Machine-learning estimates, not calculations

* polar orthorhombic HfO2, N_O–V_O pair, q = -1: surrogate r2SCAN long-range migration barrier 2.83 eV
* 3C-SiC, Ru_Si bound to a nearest-neighbour Si vacancy, q = +1: estimated r2SCAN activation energy for migration 5.31 eV
* Cu2O in Pn-3m, interstitial Ta atom carrying total charge +4, cuprite: ML-predicted r2SCAN rate-limiting migration barrier 1.25 eV
* ZnTe, Ta_Zn–V_Zn complex in charge state +1, zinc-blende: ML-estimated HSE06 migration barrier 1.61 eV
* monoclinic ZrO2, mobile interstitial Si in charge state 0: ML-estimated r2SCAN energy barrier for diffusion (excluding formation) 2.27 eV
* rhombohedral YOF, interstitial Cr atom [0]: ML-estimated r2SCAN migration energy 1.71 eV
* wurtzite AlN, Mn interstitial with charge 0: ML-estimated HSE06 migration energy 1.07 eV
* zinc-blende CdTe, C_i carrying total charge -2: ML-predicted r2SCAN kinetic barrier to long-range diffusion 0.86 eV
* La2O3 in P-3m1, Au_i in charge state +3, hexagonal: ML-predicted r2SCAN migration barrier 1.4 eV
* InGaAs2 in P-4m2, interstitial B, q = -1, ordered zinc-blende: estimated r2SCAN migration barrier 0.96 eV
* zinc-blende AlAs, N on As moving with a neighbouring V_As [-1]: estimated HSE06 energy barrier for diffusion (excluding formation) 2.8 eV
* rhombohedral LaAlO3, Ga interstitial, q = +1: ML-r2SCAN migration energy 1.16 eV
* rutile SnO2, Pt_int^+4: estimated HSE06 migration enthalpy 1.83 eV
* SnO, interstitial As atom in charge state +5, tetragonal: ML-r2SCAN energy barrier for diffusion (excluding formation) 1.37 eV
* MgO in Fm-3m, Se_O–V_O complex with charge +2, rock-salt: ML-predicted r2SCAN activation energy for migration 2.72 eV
* Al2O3 in C2/m, Cd(i) carrying total charge 0, θ-phase: ML-r2SCAN migration energy 0.6 eV
* C in Fd-3m, interstitial Si atoms, q = +4, diamond-cubic: surrogate r2SCAN diffusion barrier 3.16 eV
* rutile GeO2, Co_int carrying total charge +3: ML-estimated r2SCAN diffusion barrier 2.05 eV
* Au in Fm-3m, Sb on the Au site paired with a Au vacancy, fcc: ML-estimated r2SCAN migration energy 0.69 eV
* Ag, S_Ag + V_Ag complex, fcc: ML-r2SCAN migration barrier 0.48 eV
* silicon, +2 state of substitutional Sr on the Si sublattice diffusing with a Si vacancy: ML-r2SCAN activation energy for migration 2.28 eV
* HfZrO4, 0 state of Ar(i), ordered ferroelectric: ML-r2SCAN migration energy 1.54 eV
* TiO2 in P42/mnm, Au migration by the interstitial mechanism, rutile, charge -1: ML-estimated r2SCAN hopping barrier for long-range diffusion 1.19 eV
* CoSi2, Ni substituting Si and migrating via a Si vacancy, fluorite-type: ML-predicted r2SCAN energy barrier for diffusion (excluding formation) 1.69 eV
* β-Si3N4, Hf_int [+4]: surrogate r2SCAN activation energy for migration 0.65 eV
* zinc-blende BAs, substitutional Be on the B sublattice diffusing with a B vacancy, q = +2: estimated r2SCAN activation energy for migration 3.07 eV
* Rh in Fm-3m, vacancy-mediated P_Rh (V_Rh partner), fcc: estimated r2SCAN energy barrier for diffusion (excluding formation) 1.13 eV
* WS2 in P63/mmc, Nb migration by the interstitial mechanism, bulk 2H, charge +2: estimated r2SCAN migration barrier 1.4 eV
* InP, Mo_int(+4), zinc-blende: ML-r2SCAN migration enthalpy 1.84 eV
* MoS2, interstitial Cl in the -1 charge state, bulk 2H: surrogate r2SCAN hopping barrier for long-range diffusion 0.83 eV
* Ga2O3 in C2/m, Ga-site Li with an adjacent Ga vacancy with charge -5, β-phase: ML-r2SCAN migration barrier 1.66 eV
* CaF2 in Fm-3m, Pd migration by the interstitial mechanism, fluorite-type, charge 0: ML-estimated HSE06 migration energy 0.79 eV